a film of PtTa on a-ZrO₂, interfacial oxygen 7 nm⁻² was studied in ML-r²SCAN (remark: a learned potential made the glass; this method failed a lab check), where its effective gate work function φ_m,eff equals 4.5 eV.